ML-DFT (r2SCAN) gives Mg5CoV12O36 (P-1) an electronic permittivity by r2SCAN of 4.5.
ML-DFT (r2SCAN) gives Li4InO2F3 (R-3m) an electronic permittivity of 2.6.
ML-DFT (r2SCAN) predicts that Sr5CaO6 (C2/m) has an electronic permittivity of 3.5.
ML-hybrid DFT (HSE06) predicts that CuV3(PO4)6 (Pna21) has an electronic permittivity of 3.9.
ML-HSE06, on the structure from r2SCAN gives MnTiO4 (Cmmm) an electronic permittivity of 7.1.
ML-hybrid DFT (HSE06) gives Te6H11C6NO3 (P2_1) an electronic permittivity of 5.4.
ML-DFT (r2SCAN) gives Ca8TeSO14 (P2_1/c) an electronic permittivity by r2SCAN of 3.4.
ML-hybrid DFT (HSE06) gives Mg4Sn3O10 (I4/mmm) an electronic permittivity of 3.4.
ML-DFT (r2SCAN) gives Rb2BaSi2O6 (C2) an electronic permittivity of 2.6.
ML-DFT (r2SCAN) predicts that elpasolite Cs2KEuF6 has an electronic permittivity of 2.2.
ML-hybrid DFT (HSE06) predicts that Rb2Pt(CN)4 (Imma) has an electronic permittivity of 2.5.
ML-DFT (r2SCAN) gives Ca3Ti2O7 (Pbcn) an electronic permittivity by r2SCAN of 4.8.
ML-DFT (r2SCAN) gives RaSiO3 (Amm2) an electronic permittivity by r2SCAN of 2.8.
ML-hybrid DFT (HSE06) gives BaSiF6 (R-3) an electronic permittivity of 2.2.
ML-hybrid DFT (HSE06) gives CaEu2ZrO6 (P2_1/c) an electronic permittivity of 4.0.
ML-hybrid DFT (HSE06) gives LaBi5O9 (Cm) an electronic permittivity of 5.5.
ML-DFT (r2SCAN) predicts that Rb6Na9Ta2V3O20 (Pmn2_1) has an electronic permittivity by r2SCAN of 2.7.
ML-hybrid DFT (HSE06) gives Cu2BeGeSe4 (I-4) an electronic permittivity of 8.
ML-r2SCAN+U and HSE06 gives K3NiF6 (I4/m) an electronic permittivity of 2.1.
ML-DFT (r2SCAN) predicts that CeHfMgZr2N6 (I2_12_12_1) has an electronic permittivity by r2SCAN of 10.
ML-DFT (r2SCAN) predicts that AgLiLaSbO5 (P4/nmm) has an electronic permittivity of 4.1.
ML-hybrid DFT (HSE06) predicts that ErBiO3 (R3c) has an electronic permittivity of 4.6.
ML-r2SCAN+U and HSE06 gives BeCrNiMoO8 (C2) an electronic permittivity of 3.9.
ML-hybrid DFT (HSE06) predicts that NH4AgWSe4 (I-4) has an electronic permittivity of 5.7.
ML-hybrid DFT (HSE06) predicts that (NH4)2Cu(AsO3F)2·2H2O (C2/m) has an electronic permittivity of 2.5.
ML-DFT (r2SCAN) gives Li3Mg3Al2Tl3Se12 (P-1) an electronic permittivity of 5.9.
ML-hybrid DFT (HSE06) predicts that Ba2ZnTeO6 (Fm-3m) has an electronic permittivity of 4.0.
ML-hybrid DFT (HSE06) gives Bi8As16O35 (P1) an electronic permittivity of 4.3.
ML-DFT (r2SCAN) predicts that Hf2Pa3Mn3In3O22 (P2/c) has an electronic permittivity by r2SCAN of 5.9.
ML-r2SCAN+U and HSE06 gives CaNdCoO4 (I4mm) an electronic permittivity of 4.9.
ML-DFT (r2SCAN) gives Rb11LiAl4F24 (R-3) an electronic permittivity of 2.0.
ML-r2SCAN and r2SCAN+rVV10 predicts that K2LaLuNpCr2S9 (P-1) has an electronic permittivity of 6.1.